# Estimates from a network trained on simulations for real and hypothetical materials (not simulated directly)

formula; symmetry; theory; mean electron mass [m_e]
BaZn2V2O8; R-3, rhombohedral; ML-r2SCAN+U; 6.1